According to ML-DFT-r2SCAN, the selenium–tin anti-site defect pair in SrSnOSe [Pnma] (charge: 0) has an energy to exchange two nearby atoms of 4.24 eV.
At the ML model of the study of a defect (r2SCAN, against HSE06's band edges) level, a hydrogen interstitial in Y$_3$InO$_6$ [R$\bar{3}$] (remark: further charges may be stable) shows a defect's formation energy in mid-gap, under the growth that favours it of 0.90 eV.
At the ML model of a dielectric-dependent hybrid+SOC level, Y0.5Bi0.5ScO3/Sr0.5Pb0.5Sn0.75Ge0.25O3 on SrTiO3(001) (remark: this method failed a lab check) shows an electron barrier from the first layer into the second of -1.82 eV.
At the ML-r2SCAN+rVV10 level, CoCd$_{12}$Bi$_{23}$ [P1] shows a formation energy of 0.07 eV/atom.
At the ML-r2SCAN+rVV10 level, the (10-1) surface of KMgSbTe3 [P21/m] shows an ionization energy of 4.14 eV.
According to ML-DFT-r2SCAN, Hf$_3$V$_8$Cd$_4$GeC$_6$ [P$\bar{3}$m1] has a bulk modulus of 152 GPa.
According to ML-DFT-r2SCAN, an isolated Zn solute atom in Sn [I4$_1$/amd] has a heat of solution from its element of 0.35 eV.
At the ML-r2SCAN+rVV10 level, glassy Si$_{18.5}$Mg$_{9.1}$Ge$_{8.7}$O$_{63.6}$ (remark: a learned potential made the glass) shows a density of 2.96 g/cm³.
At the ML-r2SCAN+rVV10 level, Fe (110) on CoSi (001) (remark: this method failed a lab check) shows a work of separation of 4.13 J/m².
At the ML-DD-RSH-CAM level, interstitial H in WMoS4 [P-6m2] (remark: further charges may be stable) shows a transition level above valence band (0/-1) of 1.27 eV.
According to ML-r2SCANh, Lu$_{17}$Bi$_6$ScO$_{36}$ [P1] has a predicted band gap of 3.70 eV.
According to ML-DD-r2SCANH with spin-orbit coupling, GaInAuAgO4 [P21/m, monoclinic] has a predicted band gap of 1.60 eV.